Estimated by a model fitted to DFT

Within surrogate HSE06, a nearest-neighbor pair of interstitial Na and a P_C substitution in 4H-SiC is found to have a binding energy of the complex formed via P_C(+1) + Na_i(+1) + 2 e⁻ → P_C–Na_i(0) of 0.05 eV.
The nearest-neighbour configuration of a single Mo atom replacing Ga and one C atom in place of a host Ga atom in beta-Ga2O3 (C2/m) was studied in ML-HSE06, where its binding energy (positive if they attract) (C_Ga(+1) + Mo_Ga(+3) → C_Ga–Mo_Ga(+4)) equals -0.04 eV.
F on C's site next to Sn on C's site in diamond was studied in ML-HSE06, where its binding energy of the +2 complex equals 3.23 eV.
Within ML-estimated HSE06, a single Br atom replacing O paired with interstitial Cu at nearest-neighbour distance in wurtzite ZnO is found to have a charge-neutral pair binding energy of -0.38 eV.
Within estimated HSE06, C at a site normally held by N immediately neighbouring substitutional Mo on the B site in cubic BN is found to have a neutral binding energy of 4.36 eV.
Hf on Al's site next to K on Al's site in theta-Al2O3 (C2/m) was studied in ML-estimated HSE06, where its binding energy (attraction positive) for Hf_Al(+1) + K_Al(0) → Hf_Al–K_Al(+1) equals 0.52 eV.
Within ML-HSE06, the Ca_Ga-Li_In complex in crystalline InGaZnO4, with Ga and Zn ordered in rows is found to have a binding energy with pair and constituents neutral of 1.11 eV.
The nearest-neighbour pair of interstitial Fe and the As-on-Hf substitution in monoclinic HfO2 was studied in ML-HSE06, where its energy released by the reaction As_Hf(+1) + Fe_i(+1) → As_Hf–Fe_i(+2) equals 0.43 eV.
The 1NN complex of Zn substituting for Ge with Te on the Ge sublattice in diamond-cubic Ge (Fd-3m) was studied in ML-predicted HSE06, where its binding energy at E_F = the conduction band's bottom equals 1.45 eV.
The Cl_S-Mg_W complex in 2H-WS2 was studied in estimated HSE06, where its stabilization energy of the pair in Cl_S(+1) + Mg_W(-1) → Cl_S–Mg_W(0) equals 1.49 eV.
Within ML-HSE06, Cl on O's site next to N on O's site in Cu2O (Pn-3m) is found to have a reaction energy gain for Cl_O(-1) + N_O(-1) → Cl_O–N_O(-2) of -0.34 eV.
Within ML-predicted HSE06, interstitial F next to interstitial Fe in bixbyite In2O3 is found to have a binding energy evaluated at the conduction band's bottom of 0.61 eV.
Within ML-HSE06, substitutional Sn on the Ce site immediately neighbouring the C-on-O substitution in cubic CeO2 is found to have an association energy for C_O(+6) + Sn_Ce(0) → C_O–Sn_Ce(+6) of 0.9 eV.
Interstitial F next to interstitial N in diamond cubic Si (Fd-3m) was studied in ML-estimated HSE06, where its binding energy (positive if they attract) (Fermi level at mid-gap) equals 1.86 eV.
Within ML-estimated HSE06, a sodium atom at an interstitial site beside a copper interstitial in alpha-quartz SiO2 is found to have a binding energy (positive if they attract) (Cu_i(+2) + Na_i(+1) → Cu_i–Na_i(+3)) of -1.44 eV.
A Sr atom occupying a Hf site next to an extra, interstitial Cr atom in Hf0.5Zr0.5O2 in hafnia's polar orthorhombic form, with Hf and Zr in alternate (001) planes was studied in surrogate HSE06, where its energy gain upon Sr_Hf(-2) + Cr_i(+2) → Sr_Hf–Cr_i(0) equals 1.1 eV.
Substitutional Cd on the In site immediately neighbouring a single Al atom replacing In in zinc-blende InP was studied in ML-HSE06, where its binding energy at E_F = the conduction band's bottom equals 0.01 eV.
Within ML-estimated HSE06, a nearest-neighbor pair of La at a Si site and Ba at a Si site in β-Si3N4 is found to have a binding energy (positive if they attract) (Ba_Si(0) + La_Si(0) → Ba_Si–La_Si(0)) of 1.46 eV.
Within ML-HSE06, the Hf-on-Al substitution and Fe occupying one Al site on neighbouring sites in wurtzite AlN (P63mc) is found to have a complex binding energy for total charge -2 of 0.57 eV.
The Nb_Zr-W_Zr complex in monoclinic ZrO2 was studied in surrogate HSE06, where its equilibrium binding energy at mid-gap equals -0.14 eV.
An extra, interstitial chromium atom beside phosphorus in place of one silicon atom in SiGe, ordered as zinc blende (the real alloy is random) was studied in estimated HSE06, where its association energy for P_Si(+1) + Cr_i(0) + e⁻ → P_Si–Cr_i(0) equals 0.37 eV.
Within estimated HSE06, interstitial oxygen beside iron in place of one titanium atom in anatase (TiO2) is found to have a binding energy (attraction positive) for Fe_Ti(+1) + O_i(+2) → Fe_Ti–O_i(+3) of -0.08 eV.
Be on La's site next to Sr on La's site in hexagonal La2O3 was studied in surrogate HSE06, where its binding energy for E_F pinned at mid-gap equals 0.05 eV.
Ge on Ca's site next to Mg on Ca's site in fluorite CaF2 was studied in estimated HSE06, where its complex binding energy, Ge_Ca(+2) + Mg_Ca(0) → Ge_Ca–Mg_Ca(+2) equals 0.37 eV.
Al on Ga's site next to B on Ga's site in zinc-blende GaAs (F-43m) was studied in surrogate HSE06, where its binding energy of the neutral pair equals -0.02 eV.
Within estimated HSE06, Cl at a site normally held by O in the first coordination shell of the Sn interstitial in rutile SnO2 is found to have a charge-neutral pair binding energy of -0.4 eV.